Surrogate-model predictions

estimated r2SCAN+rVV10 run on HfSi(111)–CuPd(110) interface (remark: this method has passed no lab check, and failed one on pairs that react) finished: work of separation W_sep = 3.6 J/m2
estimated r2SCAN+rVV10 run on PbFCl-type LaSF(001) on a cubic TiNiSn(100) substrate finished: work of separation W_sep = 2.1 J/m2
estimated r2SCAN+rVV10 run on tetragonal CoPt(001) on a fcc Au(111) substrate finished: work of separation W_sep = 3.4 J/m2
estimated r2SCAN+rVV10 run on tetragonal YSi2(001) on a tetragonal SnO(001) substrate (remark: this method failed a lab check: work of separation) finished: work of separation W_sep = 0.9 J/m2